{"compound": "Ca2Pt3Sn5", "space_group": "Pnma", "system": "(102) surface", "method": "ML-r²SCAN", "E_vac − EF [eV]": 3.86}
{"compound": "Pb (001) deposited on diamond-type C (001)", "method": "ML-r2SCAN+rVV10 with HSE06 band edges", "φBn [eV]": 4.36}
{"compound": "AgSeF5", "space_group": "P32", "method": "ML-HSE06", "estimated energy gap [eV]": 5.24}
{"compound": "Ti3AlC2 (0001) grown on LiBr (100)", "method": "ML-r2SCAN+rVV10", "remark": "this method failed a lab check", "ideal work of separation (W_sep) [J m⁻²]": 0.80}